Approximate values from a learned model (not first-principles results)

* Ti2ON2 (P1), N on O's site, in the growth that favours it most: ML-r²SCAN with HSE06 band edges (remark: further charges may be stable) E_form (E_F at midgap) 1.1 eV
* cubic double perovskite NbAlSr2O6, Pr incorporated on the Sr sublattice (Pr_Sr): an ML model of the study of a defect (r²SCAN, against HSE06's band edges, with one trapped carrier's self-interaction removed) (remark: further charges may be stable) defect formation energy (DFE) with E_F at the center of the band gap, under defect-favoring growth conditions -1.3 eV
* DyPS4 (I4_1/acd, no. 142), Cl incorporated on the S sublattice (Cl_S), defect formation energy minimized over growth conditions: ML-r²SCAN with HSE06 band edges (remark: further charges may be stable) E_form (E_F at midgap) 1.2 eV
* LiRb12SO8F3 (P1, no. 1), vacancy on the F sublattice (V_F), defect formation energy minimized over growth conditions: ML-r²SCAN with HSE06 band edges (remark: further charges may be stable) E_form (E_F at midgap) 0.3 eV